non-crystalline Ge$_{0.3}$As$_{0.22}$Te$_{0.42}$Se$_{0.06}$
functional: ML-r2SCAN+D3
remark: a learned potential made the glass
formation energy: 0.06 eV/atom

C14H9LuN2O10 (space group P-1)
functional: ML-r2SCAN+rVV10
bulk modulus: 27.1 GPa

Cd3 Se4 Te1 Zn2 (space group No. 5)
functional: ML-HSE06 with spin-orbit coupling where it matters, averaged at 300 K, over all directions
mean hole mass in HSE06: 0.60 mₑ

BaPt4Sb12 (space group Im-3m)
functional: ML-r2SCAN+rVV10
plasma frequency: 3.35 eV